About these data: all values are estimated by a machine-learned model of the named method and are neither calculated nor measured. Some random noise has been added.

Surrogate r2SCAN+rVV10 relaxed separation energy per unit area for the Ru(0001)/Y2SiO5(-111) (X2 oxyorthosilicate structure) stack with 4.0 atoms/nm² of Cl between the layers (remark: this method failed a lab check: a work of adhesion's change between two substrates): about 0.9 J/m².
This section concerns HfO2(-111) (baddeleyite structure) coated with Au(111), with an amount of C equivalent to 1/3 ML at the boundary (remark: not checked against measurements), whose relaxed interfacial work of separation in surrogate r2SCAN is 0.12 J/m².
The surrogate HSE06 pair binding energy for interstitial Mo trapped at an empty Sb lattice site in zinc-blende GaSb (remark: all defects neutral) is about 2.29 eV.
The neutral-pair binding energy (positive when the pair is more stable than its separate neutral parts) that surrogate HSE06 assigns to interstitial Na and the Pd interstitial in adjacent positions in the zircon, ZrSiO4 lattice is 1.4 eV.
With surrogate HSE06, the complex binding energy (sum of the two neutral formation energies minus that of the neutral pair) for Ge containing Na at an interstitial site and the Al_Ge substitutional defect as nearest neighbours is 1.4 eV.
Here the binding energy for a vacancy on the Al sublattice immediately neighbouring the Ta_i defect in zinc-blende AlAs (remark: all defects neutral) is given by surrogate HSE06 as 4.7 eV.
Note that the surrogate r2SCAN relaxed adhesion energy (work per area to split the interface, minimized over which surface keeps the impurity) for the Ru(0001)/delafossite-type PdCoO2(01-12) junction incorporating Mn at a dose of 7.3e14 cm^-2 (remark: not checked against measurements) is about 2.5 J/m².
System: substitutional Sr on the Si site with a single Ru interstitial as its nearest neighbour in SiGe (remark: all defects neutral); functional: surrogate HSE06; pair binding energy: about 2.6 eV.
